compound	symmetry	method	remark	predicted energy band gap [eV]
NiRh$_2$Lu$_4$	C2/m, monoclinic	ML-HSE06	-	0.00
AgGaTeS	I212121	ML-HSE06	-	1.59
BiSnSbO$_6$	P$\bar{3}$1c, trigonal	ML-HSE06	-	3.43
Cs3PuBr6	I41/acd	ML-HSE06	-	3.43
Hf$_3$SnO$_8$	I$\bar{4}$2m, tetragonal	ML-HSE06	-	5.76
FrNa2At3	P4/nmm	ML-HSE06	-	3.40
C$_{14}$H$_{17}$NO$_2$S$_3$	P$\bar{1}$, triclinic	ML-HSE06	-	3.12
BeGaAlO4	Pnma	ML-DD-RSH-CAM with spin-orbit coupling	-	8.59
FeErBi$_2$S$_6$	P$\bar{1}$, triclinic	ML-HSE06	4f levels left out	1.68
SrHf$_9$Ga$_5$S$_{22}$	R3, rhombohedral	ML-HSE06	-	0.00
AgNa$_2$Al$_3$S$_6$	C2/m, monoclinic	ML-G0W0 with spin-orbit coupling	-	3.65
Zr$_5$BiAs$_4$	R$\bar{3}$m, rhombohedral	ML-HSE06	-	0.00
CsMo$_2$O$_6$F	C2, monoclinic	ML-HSE06	-	4.48
Ti$_3$Ge$_7$O$_{20}$	Cmmm, orthorhombic	ML-HSE06	-	3.59
Na$_2$Zr(OH)$_6$	P$\bar{3}$, trigonal	ML-DD-r²SCANH with spin-orbit coupling	-	8.89
Ca$_2$NiV$_2$O$_9$	P2$_1$/m, monoclinic	ML-HSE06	-	2.12